# Machine-learning estimates for possibly hypothetical materials (not first-principles results)

Tl2Ge4Se8O [P-31c, #163]
functional: ML-r²SCAN+rVV10
conduction-band effective mass: 0.55 m_e

amorphous Si54La39Y7 oxide
functional: ML-r2SCAN
remark: a learned potential made the glass
ΔEf: -3.34 eV atom⁻¹

melt-quenched amorphous magnesium aluminum boron silicon oxide (Mg0.44Al0.4B0.09Si0.07O1.315)
functional: ML-r2SCAN
remark: a learned potential made the glass
static dielectric constant: 8.3

Ta3CoTeS4 [P4mm, #99], (001) slab
functional: ML-r2SCAN
r2SCAN-calculated hydrogen adsorption energy ΔE_H: 0.07 eV

melt-quenched amorphous tin phosphorus zinc tantalum oxide (Sn0.44P0.39Zn0.12Ta0.05O2.1)
functional: ML-r²SCAN+rVV10
remark: a learned potential made the glass
Young's modulus: 79 GPa

BaPb2Bi2 [R-3m], (0001) surface
functional: ML-r2SCAN
E_surf: 0.20 J/m²

HfGeO4(112) with a Co(0001) overlayer
functional: ML-r²SCAN+rVV10 with HSE06 band edges
n-type barrier height: 2.81 eV

Zr3Cu4Si2 on 3C-SiC(110)
functional: ML-r²SCAN with HSE06 band edges
remark: this method failed a lab check
n-type barrier height: 0.42 eV

N in the Ru matrix (T = 800 K)
functional: ML-r2SCAN
Gibbs free energy of grain boundary segregation: -1.10 eV

crystalline Ta3MoN4 on amorphous HfO2
functional: ML-r2SCAN
remark: a learned potential made the glass
W_sep (unrelaxed): 1.33 J/m²

barium orthostannate [I4/mmm, #139], (001) slab, from the bulk band edges
functional: ML-r2SCAN
ionization energy: 4.04 eV

MgY2O4 [C2/m, #12], F at the O position, defect formation energy minimized over growth conditions
functional: ML-r²SCAN+rVV10 with HSE06 band edges
remark: further charges may be stable
formation energy with the Fermi level at midgap: -1.29 eV

Pd4Pt4Ga [I4/mmm, #139]
functional: ML-r2SCAN
bulk modulus B: 218 GPa

Rb5NiO4 [Pbca, #61]
functional: ML-r²SCAN+U
estimated band gap: 1.50 eV

NbTe2 on InP(001)
functional: ML-r2SCAN
interface energy: 0.68 J/m²

Cd0.0625Mg0.9375Se/In0.3125Ga0.6875P on InP(110)
functional: ML-HSE06 + SOC
remark: this method failed a lab check
band offset CBM(second layer) − CBM(first layer): -0.65 eV

La2Al2GeS8 [Cmc21], Ge migration by the vacancy mechanism, charge: 2, path: the easiest
functional: ML-r²SCAN+rVV10 on a learned potential's paths
migration energy: 1.22 eV

K2Si4AgAs4H17 [Pc, #7]
functional: ML-r2SCAN
formation energy: -0.12 eV atom⁻¹

MnPt2Rh4Se10 [C2/m, #12]
functional: ML-r²SCAN+rVV10
shear elastic modulus: 39.3 GPa

Ba3Sr3Al8Ge4Pd6 [Amm2]
functional: ML-r2SCAN
formation energy: -0.71 eV atom⁻¹

YO2 [Pnma, #62], (201) slab
functional: ML-r²SCAN+rVV10
E_surf: 1.26 J/m²

Zn0.4375Cd0.5625Se/CdS0.875Te0.125 heterojunction, strained to ZnTe (110)
functional: ML-HSE06 + SOC
remark: this method failed a lab check
band offset VBM(first layer) − VBM(second layer): 0.11 eV

cubic ErSb(100)/SiC(110) (F-43m) junction
functional: ML-r²SCAN+rVV10
remark: this method failed a lab check
ideal work of separation: 1.57 J/m²

Mg2CdS3 [Fdd2, #43], (310) slab
functional: ML-r²SCAN+rVV10
ionization energy: 6.56 eV

Ga2TeS2 [I4_1md, #109], Mg at the Ga position
functional: ML-r²SCAN+rVV10 with HSE06 band edges
remark: further charges may be stable
trap level Et − Ev (-1/0): 0.65 eV

Hf4CoIn12 [Im-3m, #229]
functional: ML-r2SCAN
estimated band gap: 0.00 eV

Y3Pd4Zn4 [Immm, #71]
functional: ML-r2SCAN
formation energy: -0.71 eV atom⁻¹

PbHgSe2 [P6_3/mmc, #194], (0001) slab
functional: ML-r2SCAN
r2SCAN-calculated oxygen adsorption energy ΔE_O: 2.24 eV

NdTiO3 [R-3c, #167]
functional: ML-HSE06
remark: 4f levels left out
estimated band gap: 1.94 eV

WRe3ON7H4 [Pm, #6]
functional: ML-r2SCAN
bulk modulus B: 130 GPa

MoN(10−10) with an Al3Sc(111) overlayer
functional: ML-r²SCAN+rVV10
remark: this method failed a lab check
ideal work of separation: 2.61 J/m²

Sr3Ca2Ge2N6 [C2/m, #12], (20-1) slab
functional: ML-r2SCAN
E_surf: 0.88 J/m²